Surrogate-model predictions for possibly hypothetical materials (not simulated directly)

ML-DFT (r2SCAN) run on tetragonal RhFeN2 (I-42d) finished: compression modulus = 178 GPa
ML-r2SCAN and r2SCAN+rVV10 run on rhombohedral platinum disulphide (R-3m) finished: optical permittivity ε_opt = 11.1
ML-hybrid DFT (HSE06) run on orthorhombic KAg2TaS4 (Ama2) finished: optical permittivity ε_opt = 4.28
ML-r2SCAN+rVV10 run on (100) tetragonal Al4In2Te9 surface (P-4) finished: VBM depth below vacuum = 5.53 eV